Machine-learning estimates, not calculations

| crystal | space group | case | theory | remark | result |
|---|---|---|---|---|---|
| α-quartz GeO2 | P3121 | Mg on the Ge sublattice adjacent to a single Na interstitial | ML-HSE06 | shallow levels aren't counted | thermodynamic +1/0 level above the valence band 1.86 eV |
| monoclinic ZrO2 | - | complex of a Cu_Zr substitution and interstitial Co | ML-predicted HSE06 | shallow levels aren't counted | transition level for -1/-2 relative to the VBM 3.42 eV |
| wurtzite GaN | P63mc | interstitial Co atom adjacent to Nb on the Ga sublattice | surrogate HSE06 | - | binding energy for all-neutral constituents 0.56 eV |
| β-Ga2O3 | - | V_Ga-F_i pair | ML-predicted HSE06 | - | binding energy associated with v_Ga(-1) + F_i(-1) → v_Ga–F_i(-2) 0.96 eV |
| 4H-SiC | P63mc | Cl_C-Cl_C complex | surrogate HSE06 | - | binding energy when E_F lies at the valence band's top -3.21 eV |
| sinoite (Si2N2O) | - | nearest-neighbour pair of one Cd atom in place of a host Si atom and the V_Si defect | ML-estimated HSE06 | shallow levels aren't counted | position of the 0/-1 level above the VBM 1.76 eV |
| bixbyite In2O3 | - | In on O's site next to Li on In's site | ML-HSE06 | shallow levels aren't counted | position of the +3/+1 level above the VBM 1.63 eV |
| monoclinic HfO2 | P21/c | Lu replacing a Hf atom next to a N interstitial | surrogate HSE06 | - | binding energy of the complex formed via Lu_Hf(-1) + N_i(+3) → Lu_Hf–N_i(+2) 1.11 eV |
| zinc-blende SiGe | F-43m | single Lu atom replacing Ge next to a single Sb atom replacing Si, an ordered alloy | ML-HSE06 | - | equilibrium binding energy at the valence band's top 0.29 eV |
| C | Fd-3m | Bi hopping via vacancies, diamond-cubic, on C's site, paired with a vacancy of C, charge -2 | ML-r2SCAN | - | rate-limiting migration barrier 9.52 eV |
| β-Si3N4 | - | interstitial Ta atoms in charge state +3 | ML-HSE06 | - | rate-limiting migration barrier 1.02 eV |
| zinc-blende ZnSe | F-43m | V_Se-Cr_i complex | surrogate HSE06 | shallow levels aren't counted | transition level above valence band (+2/+1) 0.9 eV |
| 2H-MoS2 | P63/mmc | S_Mo-H_i complex | surrogate HSE06 | shallow levels aren't counted | transition level above valence band (+1/0) 0.26 eV |
| SnO | P4/nmm | +5 state of Ta in interstitial configuration, tetragonal | surrogate HSE06 | - | migration barrier 1.38 eV |
| wurtzite ZnO | P63mc | Cl on the O sublattice with Si occupying one Zn site as its nearest neighbour | ML-estimated HSE06 | - | energy gain upon Cl_O(+1) + Si_Zn(+2) → Cl_O–Si_Zn(+3) -1.72 eV |
| α-quartz SiO2 | - | one I atom in place of a host O atom immediately neighbouring Sn occupying one Si site | ML-estimated HSE06 | - | binding energy (positive if they attract) (I_O(0) + Sn_Si(0) → I_O–Sn_Si(0)) 1.93 eV |
| diamond cubic Si | Fd-3m | Ru substituting for Si and one I atom in place of a host Si atom on neighbouring sites | ML-predicted HSE06 | - | binding energy, neutral complex from neutral partners 1.6 eV |
| CdTe | F-43m | +1 state of Si atom at an interstitial site, zinc-blende | estimated HSE06 | - | migration barrier 0.71 eV |
| wurtzite AlN | - | N at an interstitial site paired with one H atom in an interstitial position at nearest-neighbour distance | surrogate HSE06 | - | binding energy (positive if they attract) (H_i(+1) + N_i(-1) → H_i–N_i(0)) 2.5 eV |
| InGaZnO4 | P2/m | complex of Hf incorporated on the In sublattice and interstitial vanadium, ordered alloy structure | estimated HSE | shallow levels aren't counted | transition level ε(+2/+1) measured from the VBM 2.53 eV |
| zinc-blende ZnTe | - | complex of Ti at a site normally held by Zn and the P-on-Te substitution at nearest-neighbour separation | surrogate HSE06 | - | binding energy of the complex formed via P_Te(-1) + Ti_Zn(+1) → P_Te–Ti_Zn(0) 0.56 eV |
| rhombohedral LaAlO3 | - | Sb_int carrying total charge +5 | surrogate r2SCAN | - | activation energy for migration 2.82 eV |
| corundum (Al2O3) | - | complex of La substituting for Al and a single Na interstitial at nearest-neighbour separation | estimated HSE06 | shallow levels aren't counted | +2/+1 transition level relative to the CBM (downward) 7.55 eV |
| Ge-I | - | S_Ge-Li_i complex | estimated HSE06 | shallow levels aren't counted | +1/-1 level, VBM-referenced 0.73 eV |